Estimates for ideal, clean interfaces

Ti6O (10-10) grown on TaGe2 (10-11)
functional: ML-predicted r2SCAN+rVV10
ideal work of separation (W_sep): 4.47 J/m^2

Zr3O (0001) grown on NdGa2 (0001)
functional: ML-predicted r2SCAN+rVV10
ideal work of separation (W_sep): 3.19 J/m^2

Fm-3m ThGe(100) on Imm2 SrSi6N8(100)
functional: ML-predicted r2SCAN+rVV10
remark: this method failed a lab check: work of separation
ideal work of separation (W_sep): 1.86 J/m^2

P-3m1 Ag2F(01-11) on Pbcn Mo2C(111)
functional: ML-predicted r2SCAN+rVV10
ideal work of separation (W_sep): 2.8 J/m^2